Estimates, from a fitted model

# ML-estimated Young modulus [GPa]; ML-estimated bulk modulus [gigapascals]
ErPt₂C₂: 140 187
Ca₅P₉: 90 51
Ba₀.₉₂Ni₄Sn₅.₂₁Sb₆.₇₉: 120 86
Ti₁.₂Ni₂Sn₁.₈: 160 130
Ti0.8W0.2C: 502 271
Ti0.49Fe0.51B2: 440 247
ZnTiNi2Si2: 220 158
Te₅B₂Ge: 37 23.9
Ti₃Si₀.₇Ge₀.₃C₂: 320 176
Ni₂TeB₄: 190 138
CrNiRu: 300 226
NiNbRh (Im3̄m): 260 226
Pt₂MoB₄ (Immm): 300 285
Ti₀.₃₁₆₈Si₀.₀₁₃₂Fe₀.₂₂Al₀.₄₅ (P6₃/mmc): 190 134
Ba₃La₃Tm₂B₃O₁₅: 130 111
GdGe0.79Sn1.21: 90 67
Ba₀.₉₂Ni₄Sb₃.₇₉Sn₈.₂₁: 100 81
ZrCoP: 290 188
Ag₂S₀.₉₈Se₀.₀₂: 30 63
Sm₂Hf₂O₇: 240 175
Ti0.96Nb0.04: 110 104
Be₁₂Ni: 260 125
Ta₅.₄Ti₂.₆O₀.₀₂: 120 156
Ta₂SnC: 220 205
K₃YS₃O₁₂: 43 32.8
SiAlNi2 (Fm-3m): 170 176
Ba₀.₉₂Ni₄Sb₃.₃Sn₈.₇: 110 83
N6Cl: 12 8.5
pyrochlore cerium zirconate: 220 168
Se₀.₀₁Mo₀.₉₉: 320 264
Ti0.9Hf0.1C0.96: 450 241
K₈Cr: 3.5 4.26